Machine-learning estimates, not calculations

surrogate HSE gives a pair made of a phosphorus-on-hafnium substitution and a lutetium-on-hafnium substitution in monoclinic hafnia a binding energy (Fermi level at the conduction band minimum, positive = bound) of -0.38 eV. surrogate HSE predicts that a pair made of a calcium-on-tin substitution and a beryllium-on-tin substitution in rutile stannic oxide has a binding energy ((Be_Sn-Ca_Sn)[1-] formed from Be_Sn[0] + Ca_Sn[1-], positive = bound) of 1.68 eV.